Properties predicted by machine learning for materials that may not exist:

compound  method  remark  hole barrier from the first layer into the second [eV]
In0.1875Ga0.8125As0.5625P0.4375/AlAs0.5Sb0.5 on InP(110)  ML-HSE06+SOC  this method failed a lab check  0.0
ZnSe/Zn0.5Mg0.5Se on InP(001)  ML-HSE06+SOC  this method failed a lab check  0.5
In0.5Ga0.5As/Al0.3125Ga0.6875As on GaAs(001)  ML-HSE06+SOC  this method failed a lab check  0.4
AlN/In₀.₂₅Al₀.₇₅N heterojunction grown on AlN(101̄0)  ML-HSE06+SOC  this method failed a lab check  -0.7
AlAs₀.₁₂₅P₀.₈₇₅/In₀.₃₇₅Ga₀.₆₂₅P heterojunction grown on GaAs(001)  ML-HSE06+SOC  this method failed a lab check  -0.4
In₀.₉₃₇₅Ga₀.₀₆₂₅As₀.₉₃₇₅Sb₀.₀₆₂₅/Al₀.₃₁₂₅Ga₀.₆₈₇₅Sb heterojunction grown on InP(001)  ML-HSE06+SOC  this method failed a lab check  -0.5
Zn0.3125Cd0.6875Se/MgTe on AlAs0.375Sb0.625(001)  ML-HSE06+SOC  this method failed a lab check  -0.4
In0.125Al0.875N/In0.3125Al0.375Ga0.3125N on ZnO(0001)  ML-HSE06+SOC  this method failed a lab check  -0.4
In₀.₃₁₂₅Al₀.₄₃₇₅Ga₀.₂₅As₀.₆₂₅Sb₀.₃₇₅/In₀.₂₅Al₀.₆₂₅Ga₀.₁₂₅As heterojunction grown on In₀.₁₅Ga₀.₈₅As(001)  ML-HSE06+SOC  this method failed a lab check  0.7
InAs₀.₉₃₇₅P₀.₀₆₂₅/AlAs₀.₁₈₇₅Sb₀.₈₁₂₅ heterojunction grown on GaSb(001)  ML-HSE06+SOC  this method failed a lab check  -0.1
GaAs0.125Sb0.875/Al0.75Ga0.25As0.3125Sb0.6875 on AlAs0.5625P0.4375(001)  ML-HSE06+SOC  this method failed a lab check  0.5
GaAs₀.₂₅Sb₀.₇₅/Al₀.₉₃₇₅Ga₀.₀₆₂₅Sb heterojunction grown on In₀.₅₆₂₅Ga₀.₄₃₇₅As(110)  ML-HSE06+SOC  this method failed a lab check  0.2
Si₀.₈₇₅Ge₀.₁₂₅/Si₀.₇₅Ge₀.₂₅ heterojunction grown on Ge(110)  ML-HSE06+SOC  this method failed a lab check  -0.1
In0.4375Al0.1875Ga0.375As/In0.5Ga0.5P on InP(001)  ML-HSE06+SOC  this method failed a lab check  0.2
In0.3125Ga0.6875As0.375Sb0.625/In0.5625Al0.4375P on In0.55Ga0.45As(001)  ML-HSE06+SOC  this method failed a lab check  1.2
InAs₀.₈₁₂₅P₀.₁₈₇₅/In₀.₅Ga₀.₅Sb heterojunction grown on CdS₀.₇₅Te₀.₂₅(110)  ML-HSE06+SOC  this method failed a lab check  -1.0